Estimates, from a fitted model

Columns: ML-estimated band-gap energy [eV]; ML-estimated formation enthalpy [eV atom⁻¹]; ML-estimated modulus of elasticity [GPa]; ML-estimated coefficient of thermal conductivity [W/(m K)]; ML-estimated shear modulus [GPa]
La3CuSbSe7 = 1.61 -1.56 70 0.67 26.6
GeLaMo3NO8 = 1.22 -2.20 190 3.1 75
Cs3Bi0.79Sb1.21Cl9 = 2.81 -1.59 20 0.31 7.8
GaLi2RbS3 = 3.92 -1.37 43 1.5 17.2
Na2Ni1.8Co0.2MoO6 = 2.09 -1.79 100 2.6 36.5
Al2GeNa2Se6 = 2.75 -0.98 29 1.0 11.3
Cu2.7Cd0.3LiSn2O6 = 2.10 -1.44 110 3.0 44.1
NRb3 [#198] = 0.93 0.07 10 1.0 3.64
Y4O7 = 5.47 -3.80 180 12 66
Si0.95Ga0.05 = 0.99 -0.01 130 28 53
K3O32Ta9W4 = 2.35 -2.77 210 3.2 82
TePb2S3 = 1.01 -0.34 42 0.79 16.9
SrAlCdTe3 = 1.95 -0.98 42 0.66 16.8
AgBe2GaS4 = 3.54 -0.90 100 3.1 38.2
GeSb2Zn = 0.54 -0.08 72 7.4 28.6
Cu2Ge0.96Pb0.04Se3 = 0.95 -0.29 60 1.4 23.0